Estimates from a network trained on simulations for real and hypothetical materials (not calculations).

Calculations on CoAl/InGaAs₂(001) with ML-r2SCAN with HSE06 band edges (remark: this method failed a lab check) yield an n-type Schottky barrier height of -0.08 eV.

Calculations on As₄B₂BeGe in I4̄ (temperature: 300) with ML-r²SCAN yield a direction-averaged phonon thermal conductivity of the isotopically pure crystal at 300 K from the Boltzmann transport equation with r2SCAN of 97 W m-1 K-1.

With ML-r²SCAN, we obtain for nickel niobium oxide (NiNb₂O₆) in P2₁/c a formation energy from the elements of -2.55 eV/atom.

Calculations on the β-AlGaO₃/β-B₂O₃ heterojunction, pseudomorphic on β-Ga₂O₃(2̄01) with an ML model of a dielectric-dependent hybrid with spin–orbit coupling (remark: this method failed a lab check) yield a ΔEv (first layer relative to the second layer) of -0.06 eV.

Calculations on β-Cu₃O₈V₂ with ML-r²SCAN yield an average linear thermal expansivity at T = 300 K of 8.7 ppm/K.

With ML-r²SCAN, we obtain for the (123̄1) surface of TiMo₂ intermetallic in P3̄m1 a surface energy γ of 2.85 J m-2.

With ML-r²SCAN, we obtain for the (110) surface of Mn₄Fe₃Al intermetallic in P4/mmm a work function Φ of 4.53 eV.

With ML-r2SCAN+rVV10, we obtain for RbF(100) deposited on cubic C(100) (remark: this method failed a lab check) a work of separation W_sep of 0.27 J m-2.

With ML-r²SCAN, we obtain for the (100) surface of Pt4Sn in P4/m a work function Φ of 4.96 eV.

Calculations on Ba₃I₁₃PdRb₄Tl in Cm with ML-r²SCAN yield a hole effective mass mp* of 4.1 m₀.

Calculations on the (101̄0) surface of lutetium gallium oxide (LuGaO₃) in R3̄c with ML-GGA-PBEsol yield a VBM depth below vacuum of 5.86 eV.

With ML-r²SCAN, we obtain for YPt2B in P6222 an average linear thermal expansivity at T = 300 K of 7.9 ppm/K.